Machine-learning estimates, not calculations

ML-r²SCAN+rVV10 predicts that a Fm3̄m Pt(110)/I4̄3d Cu₁₅Si₄(110) junction has a work of separation of 4.39 J/m².

ML-r²SCAN+rVV10 predicts that a Pnma Pt₃Ge₂(100)/Im3̄m Ta(110) junction has a work of separation of 4.47 J/m².